## orthorhombic Zr₂Zn [Pnma, no. 62]
ML-r²SCAN results
solar absorptance of an opaque sample: 40.9 %

## tetragonal BaMn₂ZnGa [I4̄m2, no. 119]
ML-r²SCAN results
solar absorptance of an opaque sample: 44.7 %

## tetragonal Sb₃InGa₂ [P4/mmm, no. 123]
ML-r²SCAN results
solar absorptance of an opaque sample: 39.2 %

## tetragonal Sc₆Mg₃O [P4/mbm, no. 127]
ML-r²SCAN results
solar absorptance of an opaque sample: 42.1 %

## HfGe [P213]
ML-r²SCAN results
solar absorptance of an opaque sample: 46.1 %

## FeB-type LaCu
ML-r²SCAN results
solar absorptance of an opaque sample: 36.7 %

## monoclinic BiTeS₃ [P2₁/m, no. 11]
ML-r²SCAN results
solar absorptance of an opaque sample: 60.9 %

## cubic DyCr₇TeAsSe₈ [Pm3̄m, no. 221]
ML-r²SCAN results
solar absorptance of an opaque sample: 63.8 %

## hexagonal Sr₄Zn₄AgHgPd [P6̄2m, no. 189]
ML-r²SCAN results
solar absorptance of an opaque sample: 31.6 %

## cubic TaCu₆Ru₆O₁₆ [Fm3̄m, no. 225]
ML-r²SCAN results
solar absorptance of an opaque sample: 68.8 %

## tetragonal Sc₄Pd₁₅Sn [P4/mmm, no. 123]
ML-r²SCAN results
solar absorptance of an opaque sample: 44.0 %

## tetragonal Y₃Al₁₅Ga₄Co₉ [P4mm, no. 99]
ML-r²SCAN results
solar absorptance of an opaque sample: 46.4 %